ML estimates for real and hypothetical materials:

Crystal; Space group; Case; Method; Remark; Result
Ga2Fe3; P4/m; -; ML-r2SCAN; -; unscreened Drude plasma frequency ħω_p 5.32 eV
Fe5SnSb2; I4/mcm; -; ML-r2SCAN; -; magnetisation μ0M 1.133 T
tetragonal Rh3RuON4; P4/mbm; -; ML-r2SCAN+rVV10; -; magnetization M 0.000 μ_B/atom
monoclinic Ba3I5Cl; C2/c; -; ML-r2SCAN+rVV10; -; energy of the next conduction band above the lowest one 0.13 eV
tetragonal MnInPtRh2N; P4/mmm; -; ML-r2SCAN; -; SOC-corrected cohesive energy 4.71 eV/atom
trigonal CaBr2; P-3m1; 300 K; ML-r2SCAN+rVV10; -; volumetric specific heat at constant volume 1.25 MJ/(m³ K)
monoclinic La4W2AuIn; C2; -; ML-r2SCAN; -; stiffness matrix element C12 46 GPa
orthorhombic YEr2Zr3Fe4; Cmcm; -; ML-r2SCAN; -; electronic DOS at the Fermi energy 0.78 per eV per atom
tetragonal RaSr2Mg2F10; I4/mmm; -; ML-r2SCAN; -; longitudinal wave speed cL 5.01 km s⁻¹
Sr (111)/SrF2 (111); -; -; ML-r2SCAN+rVV10; -; interface spacing 2.47 angstrom
orthorhombic RbAgUTe3; Cmcm; -; ML-r2SCAN+rVV10; -; maximum integrated spin magnetization within an atomic sphere 2.23 Bohr magnetons
triclinic P; P-1; substitutional C atom (C_P); ML-r2SCAN+rVV10 with HSE06 band edges; further charges may be stable; (1+/0) charge transition level below the CBM 1.95 eV
SmBi2O4I; Pmn21; -; ML-r2SCAN shifted to the HSE06 gap; -; birefringence at 589 nm 0.153
triclinic Rb6Na6Mo5O17; P-1; -; ML-r2SCAN+U; -; magnetisation μ0M 0.005 T
rhombohedral PdBe2; R-3m; -; ML-r2SCAN; -; abs. cross section per particle volume (small sphere in water, 400–700 nm) 23.8 μm²/μm³
triclinic Mg3Zn3Si4Sn2As12; P-1; 300 K; ML-r2SCAN; -; percent of lattice heat conduction due to interband phonon tunneling 2.5